# Learned estimates of DFT results for real and hypothetical materials (not simulated directly)

We ran ML-r2SCAN meta-GGA on Ca2LaIr4Si3 [P-4m2] and found that its D(E_F) is 0.364 per eV per atom. We ran ML-r2SCAN meta-GGA on Sr3La3Pd4Ru7Rh7 [No. 123] and found that its D(E_F) is 0.74 per eV per atom. We ran ML-r2SCAN meta-GGA on GdNp7Co16Ge16 [No. 139] and found that its D(E_F) is 0.571 per eV per atom. We ran ML-r²SCAN+rVV10 on SrLa13Y2Te18 [I4/mmm] and found that its D(E_F) is 0.512 per eV per atom.